PbCo4Al3O12 in Im-3, (110) surface by ML-r²SCAN => E_surf 1.72 J m⁻²
HgCd3Nb4O14(001) slab in Pmna by ML-r²SCAN => E_surf 1.05 J m⁻²